Ge₁₆H₁₂Ni₂N₈ (P1̄, triclinic) by ML-r2SCAN+rVV10 → hole mass 1.06 m₀
AuPtPd₃Ag₃ (Pmmm, orthorhombic), (110)-oriented surface by ML-DFT-r2SCAN → E_surf 1.32 J/m²
a-HfO₂/SrPd interface by ML-DFT-r2SCAN (remark: a learned potential made the glass; this method failed a lab check) → eWF 3.33 eV
NiCrMnP₃O₁₂ (R3c, rhombohedral) by ML-r2SCAN+U and HSE06 → static k value 9.2
Nb (columbium) (P6₃/mmc, hexagonal), aluminum dissolved at low concentration by ML-DFT-r2SCAN → impurity solution energy relative to its pure element -0.86 eV
Ca₅I₂O₁₂ (P1, triclinic) by ML-DFT-r2SCAN → electron band mass 0.73 m₀
film of perovskite GdGaO₃ (110) on cubic HfC (100) by ML-r2SCAN+rVV10 (remark: this method failed a lab check) → work of separation (WoS) 1.73 J/m²
Ni₂Ca₃Ge₃O₁₂ (C2/c, monoclinic) by ML-r2SCAN+U → bulk modulus 129 GPa
MnFeCoSi (P42/mmc), (221) surface by ML-DFT-r2SCAN → r²SCAN ΔE_ads(Cl) -1.93 eV
amorphous IGZO (In:Zn:Ga = 64:29:7) by ML-r2SCAN+rVV10 (remark: a learned potential made the glass) → Young's modulus of elasticity 105 GPa
Fe₂Be₂Mn₃KF₁₈ (Pmm2, orthorhombic) by ML-DFT-HSE06 → predicted E_gap 1.80 eV
β-AlGaO₃/β-Al₁.₅In₀.₂₅Ga₀.₂₅O₃ interface grown on β-Al₁.₂₅In₀.₂₅Ga₀.₅O₃(001) by an ML model of a dielectric-dependent hybrid + spin-orbit coupling (remark: this method failed a lab check) → VBM of the first layer relative to the second layer 0.15 eV
amorphous Bi51La43Hf6 oxide by ML-r2SCAN+rVV10 (remark: a learned potential made the glass) → formation energy per atom -2.50 eV per atom
Mn₅Zn₆Si₃N₁₄ (P3, trigonal) by ML-r2SCAN, quasi-harmonic to first order → r²SCAN orientation-averaged coefficient of linear thermal expansion at room temperature 4.9 10⁻⁶/K
AgSmTe2 (I-42d), at 300 K by ML-r2SCAN+rVV10 → phonon thermal conductivity of the isotopically pure crystal 0.55 W/mK
orthorhombic CaTiO₃ (010) with a cubic LuRh₂ (100) overlayer by ML-r2SCAN+rVV10 with HSE06 band edges (remark: this method failed a lab check) → n-type barrier height 0.35 eV